# Learned estimates of DFT results for known or invented materials (not simulated directly)

* film of YGa₂(101̄1) on InGaP₂(112) [zincblende (110)]: ML-r²SCAN+rVV10 (remark: this method failed a lab check) W_sep 1.5 J m-2
* Pd(111) on ZnF2(110) (rutile structure): ML-r²SCAN+rVV10 (remark: this method failed a lab check) W_sep 0.7 J m-2
* Zn2Ge2AsP3 (C2), Sn on Zn's site: ML-DFT-HSE06 (remark: further charges may be stable) E(+1/0) - E_VBM 1.5 eV
* SrCaTiRhO6 (C2/m): ML-DFT-r2SCAN (remark: without LO-TO splitting) top zone-centre optical mode 788 1/cm
* monoclinic CsKZn(CN)₄ (C2/c): ML-DFT-r2SCAN shear elastic modulus 5 GPa
* Sm2US5 (Pnma), (100) surface: ML-r²SCAN+rVV10 (remark: 4f levels left out) ionization potential (IP) 4.9 eV
* film of MnTe(101̄0) on MgB₉N(0001): ML-r²SCAN+rVV10 (remark: this method failed a lab check) W_sep 1.2 J m-2
* monoclinic Eu₆Co₂SnTe₃PdS₈(001) surface (P2₁/c): ML-r²SCAN+rVV10 surface energy σ 0.6 J m-2
* GaNb3N6 (R3): ML-DFT-r2SCAN static dielectric constant ε0 76
* tetragonal Bi₂O₃ (P4̄2₁c), Sc-on-Bi substitution (ScBi), growth conditions giving the lowest defect formation energy: ML-r²SCAN with HSE06 band edges (remark: further charges may be stable) ΔHf (EF = E_VBM + Eg/2) 1.1 eV
* orthorhombic AuSb₂Se (Pmmm): ML-r²SCAN+rVV10 estimated bandgap energy 0.0 eV
* tetragonal Na₃GdCu₄O₅ (P4₂/mnm): ML-DFT-r2SCAN formation enthalpy -1.5 eV/atom